At the ML-DFT-r2SCAN level, the (110) facet of Mg<sub>2</sub>SiO<sub>4</sub> (Imm2, orthorhombic) (from the bulk band edges) shows an ionization potential of 6.19 eV.